RbIn6Ga (space group R-3m) | ML-r2SCAN | shear modulus: 13.5 GPa
Zr6AgAu2 (space group Fmmm) | ML-r2SCAN | shear modulus: 44.4 GPa
Ba3MgHgGeSe6 (space group I41/amd) | ML-r²SCAN+rVV10 | electron effective mass: 0.43 electron masses
amorphous La69Sb16Al15 oxide | an ML model of a learned potential | density: 5.49 g/cm³
LaIn3(AlO3)4 (space group R32), neutral O vacancy, O-rich | ML-r2SCAN | formation energy: 5.31 eV
CdS2O7 (cadmium disulfate) (space group P21/c), neutral v_O, at the O-rich extreme | ML-r2SCAN | formation energy: 2.30 eV
Rb10Cu5Br6Cl9 (space group C2/m) | ML-r²SCAN+rVV10 | electron effective mass: 0.48 electron masses
ML WSe2 supported on NbS2 | ML-r²SCAN+rVV10 with HSE06 band edges (remark: this method failed a lab check) | electron barrier: 1.92 eV